Estimated by a model fitted to DFT

ML-estimated r2SCAN+rVV10 gives a Pt6Si5 (001)/Nd2O2S (0001) junction (remark: this method failed a lab check: work of separation) a work of separation of 1.51 J/m².